At the ML-r²SCAN level, hexagonal Sc3IrAg5 (P-62m) shows a formation energy of -0.32 eV/atom.

At the ML-r²SCAN level, monoclinic BaVO2(PO4) (P21/c) shows an electronic permittivity of 3.50.

According to ML-r²SCAN, a neutral gallium vacancy in cubic Ca2Rh3Ga9 (I-43d) (Ga-rich limit) has a formation energy of 1.50 eV.

At the ML-r²SCAN level, monoclinic ordered Mg0.75Hg0.25Se (P2) shows an electronic permittivity by r2SCAN of 5.22.

According to ML-r2SCAN+rVV10, cubic La12Ni6Hg (Im-3) has a shear modulus of 13.0 GPa.

At the ML-r2SCAN+D3 level, amorphous Ge32Si7Sb29S32 (at.%) (remark: a learned potential made the glass) shows an estimated gap without tail states of 1.27 eV.

At the ML-r2SCAN+rVV10 level, orthorhombic MgCrIrS4 (Imma) shows a hole mass of 1.71 m_e.

At the ML-HSE level, a monoclinic YFeO3(010) slab (P21/c) (from the bulk band edges) shows an ionization energy of 6.76 eV.

At the ML-r²SCAN level, amorphous Ta2O5–K2O–P2O5–Li2O (51 mol% Ta2O5, 34 mol% K2O, 11 mol% P2O5, 4 mol% Li2O) (remark: a learned potential made the glass) shows a static dielectric constant of 11.8.

At the ML-r²SCAN level, a neutral lutetium vacancy in orthorhombic LuMnGe2 (Cmmm) (Lu-rich limit) shows a formation energy of 3.16 eV.

At the ML-G0W0 with spin-orbit coupling level, Ca2Ta2O7 (C2/m) shows an estimated band gap of 7.25 eV.

According to ML-r2SCAN+rVV10, P-3m1 TiTe2(0001) on P42/mnm MgF2(110) (remark: this method failed a lab check) has a work of separation of 0.22 J/m².

At the ML-r2SCAN with HSE06's shift level, amorphous Si46Se26Te28 (remark: a learned potential made the glass; this method failed a lab check) shows an estimated Tauc gap of 1.55 eV.

At the ML-r²SCAN level, a hexagonal Hf3SnFe2(10-12) slab (P63/mmc) shows an adsorption energy of H2O by r2SCAN of -1.04 eV.

According to ML-r2SCAN+rVV10, the ML WSi2N4/Ru (10-10) interface has a unrelaxed work of separation of 0.61 J/m².

At the ML-RPBE level, a triclinic NaYP2S6(001) slab (P-1) shows an adsorption energy of H by RPBE of 1.42 eV.

According to an ML model of a dielectric-dependent hybrid + SOC, the LaGaO3–SrGeO3 heterointerface, coherently strained to (001)-oriented SrGeO3 (remark: this method failed a lab check) has an electron barrier from the first layer into the second of -3.21 eV.

According to ML-r2SCAN+rVV10, a CrB4 (100) (Pnnm)/Ag2GeS3 (100) (Cmc21) junction (remark: this method failed a lab check) has a work of separation of 2.57 J/m².

At the ML-r2SCAN with HSE06 band edges level, a Nb3In/4H-SiC (000-1) Schottky contact (remark: this method failed a lab check) shows an electron barrier of 1.76 eV.

At the ML-r²SCAN level, orthorhombic Hf11Ga6Co2Cu9Pt12 (Immm) shows an estimated band gap of 0.00 eV.

According to ML-r2SCAN+rVV10 with HSE06 band edges, W vacancy in WSeS (R3m) (remark: further charges may be stable) has a transition level above valence band (0/-1) of 0.39 eV.

At the ML-r²SCAN level, monoclinic CsTa(CO3)2 (C2/c) shows an estimated band gap of 3.66 eV.

According to ML-r²SCAN, a cubic HfOsCa(110) slab (F-43m) has a work function of 3.06 eV.

At the ML-HSE06 with spin-orbit coupling where it matters, averaged at 300 K, over all directions level, orthorhombic Al5As3Se3 (Pmm2) shows a mean hole mass in HSE06 of 0.77 mₑ.